Surrogate-model predictions

Q: What does ML-predicted HSE06 give for bromine hopping between interstitial positions in GaN (gallium(III) nitride) in P6$_3$mc (wurtzite, charge state +3)?
A: The migration barrier is 1.49 eV.

Q: What does ML-r²SCAN give for palladium hopping between interstitial positions in ZnO (zinc(II) oxide) in P6$_3$mc (wurtzite, charge state +2)?
A: The migration barrier is 1.03 eV.

Task: estimate the ML-HSE06 result for Cr migration by the interstitial mechanism in HfZrO4 in Pc (ordered ferroelectric, charge +2).
Answer: migration barrier 2.59 eV

Task: estimate the ML-predicted r²SCAN result for diffusion of the Hf$_{\mathrm{C}}$-V$_{\mathrm{C}}$ complex in SiC (silicon carbide) in P6$_3$mc (4H, charge state +2).
Answer: migration barrier 5.8 eV

Task: estimate the surrogate HSE06 result for bromine hopping between interstitial positions in AlAs (aluminum arsenide) in F$\bar{4}$3m (zinc-blende, charge state +1).
Answer: migration barrier 1.34 eV

Task: estimate the estimated HSE06 result for tin hopping between interstitial positions in Al$_2$O$_3$ (aluminum oxide) in C2/m (θ-phase, charge state +2).
Answer: migration barrier 1.14 eV

Q: What does surrogate HSE06 give for iron hopping between interstitial positions in ZnSe (zinc(II) selenide) in F$\bar{4}$3m (zinc-blende, charge state +3)?
A: The migration barrier is 0.71 eV.

Q: What does surrogate r²SCAN give for lanthanum hopping between interstitial positions in BN (boron nitride) in F$\bar{4}$3m (zinc-blende, charge state +3)?
A: The migration barrier is 3.06 eV.

Task: estimate the ML-predicted r²SCAN result for diffusion of the C$_{\mathrm{O}}$-V$_{\mathrm{O}}$ complex in SiO$_2$ (silicon dioxide) in P3$_2$21 (α-quartz, charge state +2).
Answer: migration barrier 3.5 eV

Task: estimate the surrogate HSE06 result for Y migration by the vacancy mechanism in BAs in F-43m (zinc-blende, on B's site, paired with a vacancy of B, charge -3).
Answer: migration barrier 4.02 eV

Task: estimate the ML-predicted HSE06 result for argon hopping between interstitial positions in InP (indium(III) phosphide) in F$\bar{4}$3m (zinc-blende, charge state +2).
Answer: migration barrier 1.49 eV

Task: estimate the ML-estimated HSE06 result for silicon hopping between interstitial positions in AlN (aluminum nitride) in P6$_3$mc (wurtzite, charge state +2).
Answer: migration barrier 1.27 eV

Task: estimate the ML-predicted r²SCAN result for Fe migration by the interstitial mechanism in YOF in R-3m (rhombohedral, charge +2).
Answer: migration barrier 2.27 eV

Task: estimate the ML-predicted r²SCAN result for manganese hopping between interstitial positions in LaAlO$_3$ (LAO) in R$\bar{3}$c (rhombohedral, charge state +2).
Answer: migration barrier 1.55 eV

Task: estimate the ML-predicted r²SCAN result for diffusion of the Mo$_{\mathrm{C}}$-V$_{\mathrm{C}}$ complex in TaC (tantalum monocarbide) in Fm$\bar{3}$m (rock-salt).
Answer: migration barrier 4.05 eV

Q: What does estimated r²SCAN give for molybdenum hopping between interstitial positions in GeO$_2$ (germania) in P4$_2$/mnm (rutile, charge state +6)?
A: The migration barrier is 1.74 eV.